Surrogate-model predictions for real and hypothetical materials (not simulated directly):

1. C13H8Cl2INO (space group P-1): ML-r2SCAN+rVV10 hole effective mass 6.7 m₀
2. BaBeAl₂GeAs₄ (space group R3m, no. 160): ML-r2SCAN+rVV10 hole effective mass 0.43 m₀
3. Cs₃CuO₃ (space group P-1, no. 2): ML-r2SCAN meta-GGA hole effective mass 8.3 m₀
4. C₅H₁₁N₃S (space group P2₁/c, no. 14): ML-r2SCAN+rVV10 hole effective mass 7.0 m₀
5. Ga₂B₃O₂F₁₈ (space group P1, no. 1): ML-r2SCAN+U hole effective mass 27.9 m₀
6. LaHoPt₂F₁₂ (space group P-1, no. 2): ML-r2SCAN meta-GGA hole effective mass 20.0 m₀
7. Dy₈Mn₃CuTc₄O₂₄ (space group P-1, no. 2): ML-r2SCAN+U hole effective mass 7.9 m₀
8. CuRhP₂O₇ (space group P2₁, no. 4): ML-r2SCAN+rVV10 hole effective mass 7.1 m₀
9. Li₃NbSe₄ (space group P-43m, no. 215): ML-r2SCAN+rVV10 hole effective mass 1.82 m₀
10. InMo(BO₃)₂ (space group R-3, no. 148): ML-r2SCAN+U hole effective mass 5.2 m₀
11. NaLaW2O8 (space group I-4): ML-r2SCAN meta-GGA hole effective mass 3.8 m₀
12. TlSnRuCl₆ (space group P312, no. 149): ML-r2SCAN+U+rVV10 hole effective mass 3.8 m₀
13. Ce(SeO₃)₂ (space group P2₁/c, no. 14): ML-r2SCAN meta-GGA hole effective mass 3.5 m₀
14. Ag₂CrO₄ (space group Fd-3m, no. 227): ML-r2SCAN meta-GGA hole effective mass 2.27 m₀
15. Ca₂BeAs₂ (space group Ibam, no. 72): ML-r2SCAN+rVV10 hole effective mass 0.45 m₀
16. MgTaNbO₆ (space group P-31c, no. 163): ML-r2SCAN meta-GGA hole effective mass 2.55 m₀
17. Ba₂Ge (space group Pnma, no. 62): ML-r2SCAN meta-GGA hole effective mass 0.46 m₀
18. KI₃ (space group Pnma, no. 62): ML-r2SCAN+rVV10 hole effective mass 2.43 m₀
19. MgAl₄As₄S (space group R3m, no. 160): ML-HSE06 with spin-orbit coupling where it matters, averaged at 300 K, over all directions direction-averaged hole mass from HSE06 0.70 m₀
20. Y₃Bi₅O₁₂ (space group Cc, no. 9): ML-r2SCAN+U hole effective mass 6.0 m₀
21. Hf₃UTl₂Fe₃Cl₂₄ (space group C2/c, no. 15): ML-r2SCAN+U+rVV10 hole effective mass 35 m₀
22. NaPu(NO₃)₂ (space group Pmc2₁, no. 26): ML-r2SCAN meta-GGA hole effective mass 32.1 m₀
23. BaLi₈Mn₃Ir₂Pd₂O₁₈ (space group Cmc2₁, no. 36): ML-r2SCAN meta-GGA hole effective mass 8.5 m₀
24. BiTiF₇ (space group P2₁, no. 4): ML-r2SCAN meta-GGA hole effective mass 1.59 m₀
25. Cd₃Te₂F₂ (space group C2, no. 5): ML-r2SCAN+rVV10 hole effective mass 0.65 m₀
26. NiTi₇O₁₆ (space group P4mm, no. 99): ML-r2SCAN+U hole effective mass 2.14 m₀
27. Mg₇HgPb₈Se₁₆ (space group P31m, no. 157): ML-r2SCAN+rVV10 hole effective mass 0.58 m₀
28. K₃RbHf₂W₆O₂₄ (space group Pm, no. 6): ML-r2SCAN meta-GGA hole effective mass 5.2 m₀
29. CaCd₃S₄ (space group P-43m, no. 215): ML-r2SCAN+rVV10 hole effective mass 1.44 m₀
30. Ba₄NiTc₂O₁₂ (space group R-3m, no. 166): ML-r2SCAN+U hole effective mass 4.2 m₀
31. K₆AuBr₅ (space group C2/m, no. 12): ML-r2SCAN+rVV10 hole effective mass 9.2 m₀
32. C₁₄H₉ClN₂O₂ (space group P2₁, no. 4): ML-r2SCAN+rVV10 hole effective mass 7.8 m₀